junction between Cd0.3125Hg0.6875Te and Zn0.1875Cd0.4375Mg0.375Te on a (001) CdTe substrate by ML-HSE06 + spin-orbit coupling (remark: this method failed a lab check) → VBO (Hg0.6875Cd0.3125Te − Zn0.1875Cd0.4375Mg0.375Te) 0.53 eV